# Properties predicted by machine learning (not simulated directly)

According to ML-r²SCAN, CuPdTaO6 (P4_2nm, #102) has a c-axis electron effective mass of 4.0 mₑ.
According to ML-r2SCAN+U, BaLaFeMoO6 (Amm2, #38) has a c-axis electron effective mass of 3.8 mₑ.
According to ML-r2SCAN+U, MnAl2TeO8 (Cmmm) has a c-axis electron effective mass of 3.7 mₑ.
According to ML-r2SCAN+rVV10, CsK2BiAt4 (C2, #5) has a c-axis electron effective mass of 0.56 mₑ.
According to ML-r2SCAN+rVV10, K10HgSb5As3 (Pbam, #55) has a c-axis electron effective mass of 0.52 mₑ.
According to ML-r²SCAN, KURuO6 (P-31c, #163) has a c-axis electron effective mass of 48 mₑ.
At the ML-r²SCAN level, Be3P2S8 (P-4n2, #118) shows a c-axis electron effective mass of 1.17 mₑ.
According to ML-r²SCAN, NaNO3 (R3m, #160) has a c-axis electron effective mass of 4.6 mₑ.
At the ML-r²SCAN level, La2In2Si5O14 (P6_3/m, #176) shows a c-axis electron effective mass of 1.22 mₑ.
According to ML-r²SCAN, SrB5O7F3 (Cmc2_1, #36) has a c-axis electron effective mass of 0.54 mₑ.
According to ML-r2SCAN+rVV10, Cs5CuO2Se (P4/mmm, #123) has a c-axis electron effective mass of 0.86 mₑ.
According to ML-r²SCAN, Ba9Na2Ac6Nb2Si12O48 (P3m1) has a c-axis electron effective mass of 12.9 mₑ.